To the reader: each result here is what a machine-learned model estimates the named functional would give, not a calculation or measurement. Some random noise has been added.

For an interface holding 2.3e14 atoms/cm² of Cl between Ir(111) and Ru-ended caesium chloride-type RuSi(111) (remark: not checked against measurements), we find the estimated r2SCAN relaxed film-substrate work of separation to be 1.74 J/m2.
The estimated r2SCAN functional places the relaxed separation energy per unit area for aluminium diboride-type MgB2(10-11) covered first with 8.7 O atoms per square nanometre and then with Cu(001) (remark: not checked against measurements) at 0.6 J/m².
The estimated r2SCAN+rVV10 number for the interfacial work of separation of NiAl(110) in contact with aluminium diboride-type YB2(10-11) across an interface containing 0.50 ML of N (remark: this method has passed no lab check, and failed one on pairs that react) is about 1.99 J/m².
For reference, the estimated r2SCAN+rVV10 impurity-modified work of separation for the Al(111)/V-ended VB2(0001) (aluminium diboride structure) boundary decorated with an amount of N equivalent to 1/4 ML (remark: this method has passed no lab check, and failed one on pairs that react) is 3.4 J/m².
Modelling Pt(111) in contact with CuAl2-type Ni2B(101) across an interface containing Cl at 13.6 atoms per nm² (remark: not checked against measurements) with estimated r2SCAN, one finds that the relaxed work of separation (cost per unit area of detaching the film, with the impurity on the more favourable face) is 1.23 J/m².
This section concerns a layer of Sc(0001) on a substrate of TaN-ended ε-Fe2N-type Ta2N(11-21) with Cl impurities at 9.8e14 cm⁻² sandwiched between them (remark: this method has passed no lab check, and failed one on pairs that react), whose relaxed work of adhesion in estimated r2SCAN+rVV10 is 0.8 J/m².
The estimated r2SCAN+rVV10 relaxed work of separation (cost per unit area of detaching the film, with the impurity on the more favourable face) for NbC(001) (rock salt structure) covered first with B at 6.0 atoms per nm² and then with Mo(110) (remark: this method has passed no lab check, and failed one on pairs that react) is about 3.6 J/m².
For an interface holding 3.8 atoms/nm² of O between CoAl(110) and rock salt-type MgO(001) (remark: this method failed a lab check: a work of adhesion's change between two substrates), the relaxed work of separation (cost per unit area of detaching the film, with the impurity on the more favourable face) at the estimated r2SCAN+rVV10 level of theory is 0.68 J/m².
If you need the relaxed work of separation for TiN(001)/HfO2(111) (baddeleyite structure) with 1/3 ML of Zr between film and substrate (remark: this method failed a lab check: a work of adhesion's change between two substrates), estimated r2SCAN+rVV10 gives 2.1 J/m2.
